Machine-learning estimates (not first-principles results).

We ran ML-r²SCAN on MgAl2GeO3N2 [P212121] and found that its phonon cutoff frequency is 952 cm^-1.